The following values are all machine-learning estimates of the named functional's results, rather than calculations or measurements. Some random noise has been added.

Within the estimated HSE06 approximation, the overall cluster binding energy (all species neutral, positive when more stable than the fully separated parts) for a vacancy decorated with two S and one Zn on adjacent substitutional sites in silicon takes the value 7.3 eV.
For the impurity-modified work of separation for scheelite-type CaWO4(001) covered first with C at 0.62 monolayer coverage and then with Au(001) (remark: this method failed a lab check: a work of adhesion's change between two substrates), the estimated r2SCAN+rVV10 value is about 0.5 J/m².
Density functional theory with estimated r2SCAN+rVV10 puts the work of separation after relaxation for the W(110)/Mn5Si3-type Ti5Si3(10-10) stack with an amount of Zr equivalent to 1/2 ML between the layers (remark: this method has passed no lab check, and failed one on pairs that react) at about 3.0 J/m².
Note that the estimated HSE06 defect-pair binding energy for GaAs (F-43m) containing the Te_As substitutional defect and W at an interstitial site as nearest neighbours (remark: all defects neutral) is 0.07 eV.
Based on estimated HSE06, the pairwise binding energy for the Ti interstitial immediately neighbouring one Cu atom in an interstitial position in silicon (remark: all defects neutral) is estimated at 0.82 eV.
As for the nearest-neighbour pair of La occupying one Si site and a single P atom replacing Ge in SiGe (remark: all defects neutral), the defect-pair binding energy with estimated HSE06 comes out at 2.00 eV.
Result for the 1NN complex of Hf at a site normally held by Ge with an interstitial Zn atom in Ge, estimated HSE06 level, binding energy (drop in energy from two distant neutral defects to one neutral pair): 1.25 eV.
What does estimated HSE06 give for the binding energy (separated minus paired, all defects neutral) of the nearest-neighbour configuration of Ni on the Ge sublattice and the Mg_Ge substitutional defect in Ge (Fd-3m)? 0.6 eV.
Here the neutral-state binding energy for one B atom in place of a host Ge atom and an interstitial Ag atom in adjacent positions in the germanium lattice is given by estimated HSE06 as 0.7 eV.
Estimated association energy (energy released on pairing, with all species neutral) for the first-neighbour pair formed by the As-on-P substitution and Si substituting for P in InP (estimated HSE06): 0.3 eV.
Turning to the TiN(001)/MnP-type PtSi(111) stack with F at an areal density of 3.0 nm^-2 between the layers (remark: not checked against measurements), the estimated r2SCAN relaxed film-substrate work of separation amounts to 0.59 J/m2.
The estimated r2SCAN result for the best-site segregation energy (interface minus semiconductor interior) of Bi substituting for Si at an interface site in the LaGe (relaxed from COD 7222537)/SiGe(110) stack (remark: an idealized interface) is -1.8 eV.
For the Pd(001)/Al2O3(11-20) (corundum structure) interface after the addition of Cl impurities at 4.2e14 cm⁻² (remark: not checked against measurements), we find the estimated r2SCAN relaxed separation work (lower of the values for leaving the impurity on the film or on the substrate) to be 0.1 J/m2.
The value we adopt for the estimated r2SCAN+rVV10 relaxed interfacial work of separation of In(101) on NbB(010) (CrB structure) with 2.6 atoms of P per square nanometre between them (remark: this method has passed no lab check, and failed one on pairs that react) is 2.0 J/m2.
